Predictions of a model fitted to DFT (not first-principles results)

crystal & space group & case & theory & result \\
\hline
(01-15) Ag$_{4}$Mg$_{2}$ScLa surface & R-3m & - & ML-RPBE & energy of adsorption of CO (GGA-RPBE) -1.33 eV \\
(0001) SbSe surface & P-3m1 & - & ML-RPBE & energy of adsorption of CO (GGA-RPBE) 0.08 eV \\
(10-10) Al$_{6}$Mo$_{3}$Si$_{4}$ surface & P6$_{3}$/mmc & - & ML-r2SCAN meta-GGA & O adsorption energy (r2SCAN) -1.79 eV \\
(101) PdScGe surface & Pnma & - & ML-RPBE & RPBE adsorption energy of H -0.35 eV \\
AgMgAlTe3 & Cm & (001) surface & an ML model of the study of adsorption in HSE06+D4 (starting from r2SCAN's structures) & HSE06-D4 E$_{ad}$ of Cl -0.33 eV \\
(111) L12 Ni$_{3}$Au surface & - & - & ML-RPBE & energy of adsorption of OH (GGA-RPBE) 0.23 eV \\
(510) Y$_{2}$Fe$_{3}$SnTe$_{8}$Pb surface & C222$_{1}$ & - & an ML model of the study of adsorption in HSE06+D4 (starting from r2SCAN+rVV10's structures) & HSE06-D4 E$_{ad}$ of S -0.73 eV \\
(101) RhRuSrP$_{2}$ surface & I-4m2 & - & ML-RPBE & RPBE adsorption energy of N 0.19 eV \\